Surrogate-model predictions

estimated r2SCAN+rVV10 gives orthorhombic Sr2Si(100) on top of tetragonal Zr3GeO8(001) an ideal work of separation of 1 J/m².
estimated r2SCAN+rVV10 gives P6/mmm MgB2(0001) on Cmcm CsCuO(100) (remark: this method failed a lab check: work of separation) an ideal work of separation of 0.85 J/m².
estimated r2SCAN+rVV10 gives rhombohedral RbLaSe2(10-14) on top of cubic ZnS(110) an ideal work of separation of 0.39 J/m².
estimated r2SCAN+rVV10 gives Ca(111) bonded to SrF2(110) (remark: this method failed a lab check: a work of adhesion's change between two substrates) an ideal work of separation of 0.57 J/m².
estimated r2SCAN+rVV10 gives antifluorite Ir2P(111) on top of cubic GaAs(111)A (remark: this method failed a lab check: work of separation) an ideal work of separation of 2.34 J/m².
estimated r2SCAN+rVV10 predicts that R-3c Ni3C(10-14) on Pa-3 PdSb2(100) has an ideal work of separation of 2.8 J/m².
estimated r2SCAN+rVV10 predicts that hexagonal CdSe(0001)A on top of rhombohedral KSmS2(0001) has an ideal work of separation of 0.29 J/m².
estimated r2SCAN+rVV10 predicts that hexagonal Pt2B(0001) on top of hexagonal ScAl3C3(0001) (remark: this method failed a lab check: work of separation) has an ideal work of separation of 2.34 J/m².
estimated r2SCAN+rVV10 gives Li(110) bonded to polar orthorhombic hafnia-type HfO2(110) (remark: this method failed a lab check: a work of adhesion's change between two substrates) an ideal work of separation of 1.61 J/m².
estimated r2SCAN+rVV10 predicts that Pm-3m ErMg(100) on I4/mcm Ta2B(101) has an ideal work of separation of 3.39 J/m².
estimated r2SCAN+rVV10 predicts that cubic MgPd(100) on top of tetragonal MnF2(100) (remark: this method failed a lab check: work of separation) has an ideal work of separation of 1.28 J/m².
estimated r2SCAN+rVV10 gives hexagonal WN(0001) on top of hexagonal perovskite Ba5Nb4O15(0001) (remark: this method failed a lab check: work of separation) an ideal work of separation of 1.16 J/m².
estimated r2SCAN+rVV10 predicts that cubic TbHg(111) on top of trigonal HfTe2(0001) has an ideal work of separation of 1.49 J/m².
estimated r2SCAN+rVV10 gives L12 NbIr3(100) on top of hexagonal YCu5(10-10) an ideal work of separation of 4.35 J/m².
estimated r2SCAN+rVV10 gives rhombohedral Pt3Te4(0001) on top of tetragonal KInTe2(110) (remark: this method failed a lab check: work of separation) an ideal work of separation of 0.32 J/m².
estimated r2SCAN+rVV10 gives Fm-3m ScB12(110) on Cmcm HfSi2(010) an ideal work of separation of 3.96 J/m².